Estimates, from a fitted model

# ML-estimated high-frequency dielectric constant; ML-estimated band gap [eV]
GeBr<sub>0.2</sub>I<sub>1.8</sub> [P-3m1] | 7.7, 2.36
Co2O3 | 8, 1.51
B2Ir4SO10 | 5.7, 2.15
LiNbGeS<sub>5</sub> | 7.1, 1.72
iron platinum oxide (Fe<sub>2</sub>Pt<sub>3</sub>O<sub>8</sub>) | 9, 1.08
K<sub>6</sub>Mn<sub>2</sub>Te<sub>2</sub>S<sub>3</sub> | 3.8, 2.46
tantalum iron sulfide (Ta<sub>2</sub>FeS<sub>5</sub>) | 18, 0.60
Sr<sub>2</sub>Si<sub>5</sub>N<sub>8</sub> | 4.2, 4.28
PIn3Sb3Fe | 17, 0.31
yttrium cadmium phosphide (YCd<sub>3</sub>P<sub>3</sub>) | 11, 1.08
SnSb<sub>2</sub>O<sub>6</sub> [R3] | 4.6, 2.80
vanadium zirconium silver fluoride (V<sub>3</sub>ZrAg<sub>3</sub>F<sub>22</sub>) | 2.8, 2.52
LiNbSiO<sub>5</sub> [Pnma] | 3.6, 4.42
strontium magnesium iron oxide (Sr<sub>2</sub>Mg<sub>2</sub>Fe<sub>12</sub>O<sub>22</sub>) | 4.8, 1.98
RbSbN2 [C2/c] | 4.1, 2.50
ZnCl | 3.8, 4.09